Estimates for ideal, clean interfaces

With estimated r2SCAN+rVV10, we obtain for R-3m antimony (0001) deposited on R-3 barium hexafluorostannate (11-20) (remark: this method failed a lab check: work of separation) a W_sep of 0.27 J/m².
With estimated r2SCAN+rVV10, we obtain for Fm-3m gold (111) deposited on F-43m boron nitride (111)B (remark: this method failed a lab check: work of separation) a W_sep of 1.45 J/m².
With estimated r2SCAN+rVV10, we obtain for Pm-3m TiRe (100) deposited on Fm-3m calcium fluoride (110) (remark: this method failed a lab check: work of separation) a W_sep of 0.77 J/m².
With estimated r2SCAN+rVV10, we obtain for P4/mmm CoPt (101) deposited on Fm-3m vanadium dihydride (111) a W_sep of 3.08 J/m².
With estimated r2SCAN+rVV10, we obtain for Cmcm titanium disilicide (021) deposited on Pnnm Zr₂Se (100) a W_sep of 2.39 J/m².
Calculations on Im-3m iron (110) deposited on I4/mcm strontium disulfide (100) with estimated r2SCAN+rVV10 (remark: this method failed a lab check: work of separation) yield a W_sep of 2.06 J/m².
Calculations on Pm-3m ScRh₃ (111) deposited on Pm-3m VIr₃ (111) with estimated r2SCAN+rVV10 yield a W_sep of 5.56 J/m².
With estimated r2SCAN+rVV10, we obtain for Im-3m lithium (111) deposited on R-3m PtCoO₂ (0001) a W_sep of 5.39 J/m².
Calculations on Im-3m tungsten (110) deposited on Cmc2₁ HfGeTe₄ (010) with estimated r2SCAN+rVV10 (remark: this method failed a lab check: work of separation) yield a W_sep of 1.85 J/m².
With estimated r2SCAN+rVV10, we obtain for P21212 Pd7Se4(110) on P42/mnm IrO2(100) a W_sep of 1.71 J/m².
Calculations on Fm-3m lanthanum monotelluride (100) deposited on I4/mcm titanium diantimonide (101) with estimated r2SCAN+rVV10 yield a W_sep of 1.22 J/m².
Calculations on Pm-3m Ba₃SnO (111) deposited on Fd-3m NdPt₂ (100) with estimated r2SCAN+rVV10 yield a W_sep of 2.11 J/m².
With estimated r2SCAN+rVV10, we obtain for P6₃/mmc Zr₂InN (0001) deposited on Pm-3m praseodymium hexaboride (111) a W_sep of 3.55 J/m².
With estimated r2SCAN+rVV10, we obtain for R32 nickel subsulfide (10-11) deposited on R-3m Ba₃P₂O₈ (0001) (remark: this method failed a lab check: work of separation) a W_sep of 0.37 J/m².
With estimated r2SCAN+rVV10, we obtain for Fm-3m aluminum (100) deposited on I-42d cadmium tin arsenide (100) (remark: this method failed a lab check: work of separation) a W_sep of 0.92 J/m².
Calculations on P6₃/mmc titanium (10-11) deposited on P2₁/m tantalum triselenide (10-1) with estimated r2SCAN+rVV10 yield a W_sep of 2.84 J/m².
With estimated r2SCAN+rVV10, we obtain for titanium aluminide (101) on top of dimolybdenum carbide (101) (ζ-Fe2N type) (remark: this method has passed no lab check, and failed one on pairs that react) a W_sep of 4.27 J/m².
With estimated r2SCAN+rVV10, we obtain for R-3m MoB2(01-12) on P63/mmc WB2(10-12) a W_sep of 4.33 J/m².
Calculations on I4/mcm Ta2B(101) on P-3m1 SiTe2(01-11) with estimated r2SCAN+rVV10 yield a W_sep of 3.27 J/m².
Calculations on Pnma YScO3(100) on Pnma LaGaO3(100) with estimated r2SCAN+rVV10 yield a W_sep of 3.06 J/m².
Calculations on P6₃/mmc ruthenium (10-11) deposited on Cmcm nickel monoboride (010) with estimated r2SCAN+rVV10 yield a W_sep of 3.84 J/m².
Calculations on P6₃/mmc palladium monotelluride (10-10) deposited on Fd-3m SrPd₂ (100) with estimated r2SCAN+rVV10 yield a W_sep of 2.01 J/m².
With estimated r2SCAN+rVV10, we obtain for Pnma gadolinium aluminate (100) deposited on Fd-3m silicon (110) a W_sep of 2.11 J/m².
Calculations on Pm-3m MgAu (110) deposited on Fm-3m lead fluoride (110) with estimated r2SCAN+rVV10 (remark: this method failed a lab check: work of separation) yield a W_sep of 0.85 J/m².